Calculated results with some random noise added

compound & space group & system & functional & remark & result \\
\hline
diamond cubic Si & Fd-3m & S on Si's site next to Zn on Si's site & approximate HSE06 & - & binding energy (positive if they attract) (S_Si(+1) + Zn_Si(-1) → S_Si–Zn_Si(0)) 2.66 eV \\
IGZO & P2/m & vacancy–N defect pair (V_{Ga}–N_{O}), long-range-ordered alloy & approximate HSE06 & the host may rearrange around N_O–v_Ga(0); the host may rearrange around v_Ga(0); v_Ga can rearrange into a lower defect & binding energy (positive if they attract) (N_O(0) + v_Ga(0) → N_O–v_Ga(0)) 3.33 eV \\
zircon-type hafnium silicate & I4₁/amd & W hopping between interstitial positions, +6 charge state & approximate HSE06 & - & migration barrier (along [0 0 1]) 1.52 eV \\
ordered Hf₀.₅Zr₀.₅O₂ & Pc & F–Al defect pair (F_{O}–Al_{Hf}), long-range-ordered alloy & approximate HSE06 & - & binding energy (positive if they attract) (Al_Hf(-1) + F_O(-1) → Al_Hf–F_O(-2)) 0.43 eV \\
ordered zincblende Si₀.₅Ge₀.₅ & F4̄3m & Mn hopping between interstitial positions, neutral, unpaired electrons: 3 & approximate r²SCAN & - & migration barrier (in all three dimensions) 0.78 eV \\
rhombohedral lanthanum aluminate & - & vacancy–Ca defect pair (V_{Al}–Ca_{La}) & approximate HSE06 & the host may rearrange around Ca_La–v_Al(+1); a lower state of Ca_La–v_Al(+1) may be missing; the host may rearrange around Ca_La–v_Al(0) & transition level above valence band (+1/0) 0.93 eV \\
polar orthorhombic hafnium oxide & Pca2₁ & vacancy–Al defect pair (V_{O}–Al_{Hf}) & approximate HSE06 & - & binding energy (positive if they attract) (Al_Hf(-1) + v_O(+1) → Al_Hf–v_O(0)) 0.71 eV \\
wurtzite aluminum nitride & - & Y–Be defect pair (Y_{Al}–Be_{Al}) & approximate HSE06 & the host may rearrange around Be_Al–Y_Al(+1) & binding energy (positive if they attract) (Be_Al(0) + Y_Al(+1) → Be_Al–Y_Al(+1)) 0.54 eV \\
monoclinic zirconia & P2₁/c & Ge–Ga defect pair (Ge_{Zr}–Ga_{Zr}) & approximate HSE06 & - & binding energy (positive if they attract) (Ga_Zr(-1) + Ge_Zr(0) → Ga_Zr–Ge_Zr(-1)) 0.48 eV \\
diamond-cubic Ge & Fd-3m & B on Ge's site next to Si on Ge's site & approximate HSE06 & - & binding energy (positive if they attract) (Fermi level at mid-gap) -0.03 eV \\
hexagonal lanthanum oxide & P3̄m1 & Au hopping between interstitial positions, -1 charge state & approximate HSE06 & In r2SCAN a form with the displaced host atom further from the guest, or the host further rearranged, lies up to 0.2 eV below the lowest compact form & migration barrier (within the (0 0 1) plane) 1.03 eV \\
alpha-quartz SiO2 & P3221 & As on Si's site next to Hf on Si's site & approximate HSE06 & - & binding energy (positive if they attract) (between neutral defects) 0.45 eV \\
BN & F-43m & C migration by the vacancy mechanism, zinc-blende, on N's site, paired with a vacancy of N, charge 0 & approximate HSE06 & - & migration barrier (in all three dimensions) 6.6 eV \\
cubic yttrium oxide & - & H–vacancy defect pair (Hᵢ–V_{O}) & approximate HSE06 & - & binding energy (positive if they attract) (v_O(0) + H_i(-1) → v_O–H_i(-1)) -0.1 eV \\
anatase titanium dioxide & - & N–Al defect pair (N_{O}–Al_{Ti}) & approximate HSE06 & - & binding energy (positive if they attract) (Al_Ti(-1) + N_O(-1) → Al_Ti–N_O(-2)) -0.53 eV \\
β-silicon nitride & - & C–C defect pair (C_{Si}–C_{Si}) & approximate HSE06 & - & binding energy (positive if they attract) (C_Si(0) + C_Si(0) → C_Si–C_Si(0)) -0.05 eV \\